Estimates, from a fitted model

Columns: ML-estimated Debye temperature Θ_D [K]; ML-estimated formation enthalpy per atom [eV/atom]; ML-estimated linear thermal expansion coefficient [×10⁻⁶ K⁻¹]; ML-estimated thermal conductivity [W/(m K)]; ML-estimated bulk modulus B [GPa]
Ba0.85Ir3.94Pd0.06As12 | 305, -0.54, 8, 4.53, 137
orthorhombic Zr(SeO4)2 [Pnma] | 382, -1.6, 9, 3.29, 64
SmGeAu | 261, -0.8, 14, 2.13, 96
CoZn3P2Sb | 325, -0.31, 12, 3.08, 82
KYb(WS4)2 | 186, -1.0, 16, 1.56, 30.3
V2Ge13H10S2 | 279, -0.03, 16, 2.87, 36.5
EuMoO8Br | 266, -1.5, 13, 1.97, 44.7
orthorhombic Ca3Sb8Ni4 [Pbam] | 248, -0.58, 15, 16.4, 69